Estimated by a model fitted to DFT

Ti(10-11) deposited on Sr3BiN(110) / ML-estimated r2SCAN+rVV10 (remark: this method failed a lab check: work of separation) / work of separation 1.2 J/m²
TaRu(111) deposited on Bi4O7(010) / ML-estimated r2SCAN+rVV10 (remark: this method failed a lab check: work of separation) / work of separation 3.95 J/m²